Values estimated by a neural network for real and hypothetical materials (not calculations)

ML-r²SCAN gives MgBe12C5N2 (space group I-4m2) (at 300 K) a lattice contribution to thermal conductivity in the isotopically pure limit of 27 W m⁻¹ K⁻¹.
ML-r2SCAN+rVV10 gives the Sc_Sb–Sb_Sc double antisite in Sc3SbS6 (space group P21/m) (charge: 0) a defect formation energy E_form of a closely spaced antisite pair of 0.4 eV.
ML-r2SCAN+rVV10 gives the neutral cadmium vacancy (V_Cd) in Cd2Zn3I8 (space group P21/m) (Cd-rich regime) an E_form of 0.7 eV.
ML-r2SCAN+rVV10 with HSE06 band edges predicts that a Ga(010) coating on YAlO3(001) (orthorhombic perovskite structure) has an electron injection barrier of 3.3 eV.
ML-r2SCAN+rVV10 with HSE06 band edges gives P6422 TaSi2(0001) on F-43m InAs(110), fit 2 (remark: this method failed a lab check) an electron injection barrier of -0.4 eV.
ML-r2SCAN with HSE06's shift gives amorphous Bi69Nb19Hf12 oxide (remark: a learned potential made the glass; this method failed a lab check) an estimated Eg (Tauc) of 3.4 eV.
ML-vdW-DF-cx predicts that Bi2Al2Se5 (space group P-3m1) has an estimated energy gap of 0.0 eV.
ML-r2SCAN+rVV10 with HSE06 band edges gives silicon on the gallium site (Si_Ga) in CuGa3P2Te2 (space group P-4m2) (remark: further charges may be stable) a trap level Et − Ev (+/0) of 1.1 eV.
ML-r²SCAN predicts that La2PdMgBi2O2 (space group P-4m2) has a ΔEf of -2.0 eV per atom.
ML-r²SCAN predicts that a (130)-oriented Cr2Ga3B8W3 surface (space group Imm2) has an E_vac − EF of 4.6 eV.
ML-r2SCAN+rVV10 predicts that NaAgZnCl4 (space group P21/m) has a hole eff. mass of 2.3 m0.
ML-RPBE gives the (01-18) surface of Ta10TiC8N3 (space group R3m) a carbon adsorption energy calculated with the RPBE functional of 2.4 eV.
ML-DD-RSH-CAM gives copper on the germanium site (Cu_Ge) in GeS2 (space group I41/acd) (remark: further charges may be stable) a trap level Et − Ev (0/-) of 1.5 eV.
ML-HSE06 with spin–orbit coupling predicts that the CdTe0.25S0.75/AlSb heterojunction, coherently strained to (001)-oriented In0.75Ga0.25As (remark: this method failed a lab check) has a ΔEv (first layer relative to the second layer) of -1.2 eV.
ML-r²SCAN gives the (131) surface of Bi2TeO6 (space group Cmce) (from the bulk band edges) a valence band maximum below the vacuum level of 7.0 eV.
ML-r2SCAN+U gives Rb2Cu(H2V2O7)2·2H2O (space group P-1) a bulk elastic modulus of 29 GPa.